Properties predicted by machine learning for real and hypothetical materials (not first-principles results).

We ran ML-r²SCAN on La1 Mo1 Sc1 in P4/nmm and found that its Fermi-level spin polarization is 2 %.